Rough figures, taken from calculations and perturbed at random.

Q: What is the approximate HSE06 hybrid DFT metastable (0/1-) charge transition level above the VBM for the Ga_Al–Si_Al pair in corundum (Al2O3)? A: 6.9 eV.
The value we adopt for the approximate PBE0 metastable (2-/3-) charge transition level above the VBM of a V_Si center in hafnon (HfSiO4) (remark: v_Si can rearrange into a lower defect) is about 3.21 eV.
Going by approximate r2SCAN meta-GGA, the metastable (2-/3-) charge transition level above the VBM for the Sn_Hf–Sr_Hf pair in monoclinic HfO2 should be 4.1 eV.
With approximate PBE0, the metastable (3-/4-) charge transition level above the VBM for the Ba_Hf–Mg_Hf pair in monoclinic HfO2 is 3.52 eV.
[approximate r2SCAN meta-GGA] The metastable (1+/0) charge transition level above the VBM for the Li_Zn–V_O pair in indium gallium zinc oxide InGaZnO4 (P2/m, alloy in an ordered configuration) is about 2.3 eV.
The approximate HSE06 hybrid DFT number for the metastable (1-/2-) charge transition level above the VBM of the Ge_Si–Hf_Si pair in β-Si3N4 (P6_3/m) is about 4.40 eV.
Approximate PBE0 predicts the metastable (1+/0) charge transition level above the VBM for an O_N center in sinoite (Si2N2O) to be about 5.4 eV.
With approximate r2SCAN meta-GGA, the metastable (1-/2-) charge transition level above the VBM for the Ge_La–N_O pair in A-La2O3 (remark: the host may rearrange around Ge_La–N_O(-2)) is 2.1 eV.
Using approximate HSE06 hybrid DFT, we find that the metastable (0/1-) charge transition level above the VBM for the Y_Hf–Cu_i pair in monoclinic HfO2 is about 4.76 eV.
